hexagonal InGaO3(0001)/tetragonal PtS(101) interface by ML-r2SCAN+rVV10 (remark: this method failed a lab check) -> work per unit area to separate the interface into two free surfaces 0.9 J m⁻²
Sc2Te3 [Fdd2] by ML-r2SCAN+rVV10 -> r2SCAN-BTE orientationally averaged lattice thermal conductivity at 300 K in the isotopically pure limit 2.4 W/(m K)
orthorhombic silver(I) tricyanomethanide (AgC4N3) [Ima2, #46] by ML-DFT-HSE06 -> estimated VBM–CBM gap 4.6 eV
orthorhombic IrGe(011)/cubic TaN(100) interface by ML-r2SCAN+rVV10 (remark: this method failed a lab check) -> work per unit area to separate the interface into two free surfaces 2.2 J m⁻²
tetragonal BiZn4Te2I(114) surface [I-42m, #121] by ML-DFT-r2SCAN -> specific surface energy 0.3 J m⁻²
cubic PtP2(110) deposited on cubic KBr(100) by ML-r2SCAN+rVV10 with HSE06 band edges -> valence-band offset (PtP2 minus KBr) 1.9 eV
Sb(0001) bonded to Ta2O5(111) by ML-r2SCAN+rVV10 with HSE06 band edges -> electron injection barrier 1.3 eV
monoclinic ThH4KN3 [P2_1/c, #14] by ML-r2SCAN+rVV10 -> me* 0.9 m0